monoclinic SrSn₂GeTeS₃ (Cc, no. 9) by ML-r2SCAN => electron effective mass m* 0.3 mₑ
monoclinic Tl₄SnSe₄ (P2₁/c, no. 14) by ML-r2SCAN+rVV10 => electron effective mass m* 0.6 mₑ
triclinic CaCrPt₂O₇ (P1̄, no. 2) by ML-r2SCAN => electron effective mass m* 4 mₑ
monoclinic MnScCl₆ (C2, no. 5) by ML-r2SCAN+U+rVV10 => electron effective mass m* 3 mₑ
RbLiO2 (Cmme) by ML-r2SCAN, without spin-orbit coupling, over all directions => electron effective mass m* 1.0 mₑ
tetragonal BiGaSeBr₄ (I4̄, no. 82) by ML-r2SCAN+rVV10 => electron effective mass m* 1.7 mₑ
tetragonal Cs₃PtO₄ (I4/mmm, no. 139) by ML-r2SCAN => electron effective mass m* 8 mₑ
triclinic Ba₂SrB₆Se₁₂ (P1̄, no. 2) by ML-r2SCAN => electron effective mass m* 1.7 mₑ
tetragonal Rb₄GeS₄ (P4₂/nmc, no. 137) by ML-r2SCAN+rVV10 => electron effective mass m* 0.5 mₑ
rhombohedral Mg₄NiTe₄ (R3m, no. 160) by ML-r2SCAN+rVV10 => electron effective mass m* 1.3 mₑ
cubic ordered Cs₀.₇₅Rb₀.₂₅Au (Pm3̄m, no. 221) by ML-r2SCAN => electron effective mass m* 0.26 mₑ
triclinic Al₈P₂H₆C₄N (P1̄, no. 2) by ML-HSE06 with spin-orbit coupling where it matters, over all directions => electron effective mass m* 0.9 mₑ
monoclinic KCuVOF₅ (Cc, no. 9) by ML-r2SCAN+U => electron effective mass m* 10 mₑ
Ca2ZnRhO6 (P21/c) by ML-r2SCAN => electron effective mass m* 2.4 mₑ
rhombohedral Mg₉Zn₅Te₁₂S₃ (R3̄, no. 148) by ML-r2SCAN+rVV10 => electron effective mass m* 0.3 mₑ
monoclinic C₁₀H₁₂N₂O₂ (P2₁, no. 4) by ML-r2SCAN+rVV10 => electron effective mass m* 5 mₑ